- Cu3S4 (P63/m): ML-PBEsol rigidity modulus 15.1 GPa
- amorphous Si69B16Cu15 oxide: ML-r2SCAN+rVV10 (remark: a learned potential made the glass) Young's modulus 55 GPa
- junction between In0.625Al0.375As0.625Sb0.375 and AlGaSb (56.25% Al) (substrate: GaAs(001)): ML-HSE06 with spin–orbit coupling (remark: this method failed a lab check) valence band lineup (In0.625Al0.375As0.625Sb0.375 measured from Al0.5625Ga0.4375Sb) -0.31 eV
- rhombohedral Bi2GeO5 (R32, #155): an ML model of a calculation of effective masses (r2SCAN on HSE06's structure, without spin-orbit coupling) average effective mass of holes 2.09 m0
- stack of two OsCoTe4 monolayers: ML-r2SCAN+rVV10 (remark: this method failed a lab check) work of separation 0.679 J m⁻²
- orthorhombic Tb(SeO3)Br (Pnma, #62): ML-r2SCAN+rVV10 hole eff. mass 3.5 m0
- BaWO4 (I41/amd), (321) surface: an ML model of the study of adsorption in HSE06+D4 (starting from r2SCAN's structures) ΔE_F* (HSE06+D4) 2.01 eV
- CoAl(110) on Y2SiO5(−111) (X2 oxyorthosilicate structure): ML-r2SCAN+rVV10 with HSE06 band edges n-type SBH 2.82 eV
- β-Y1.5Ga0.5O3/β-Al0.5Ga1.5O3 on β-Ga2O3(010): an ML model of a dielectric-dependent hybrid with spin–orbit coupling (remark: this method failed a lab check) conduction band lineup (β-Al0.5Ga1.5O3 measured from β-Y1.5Ga0.5O3) -1.19 eV
- orthorhombic Ba2Bi6SeO10 (Imma, #74), (121) slab, from the bulk band edges: ML-r²SCAN IP 4.29 eV
- Sr11Al4Zn3 (Fm-3m): ML-r²SCAN E_form -0.16 eV atom⁻¹
- monoclinic CdSeO4·H2O (P2_1/c, #14), T = 300 K: ML-r²SCAN phonon thermal conductivity of the isotopically pure crystal 1.55 W/(m·K)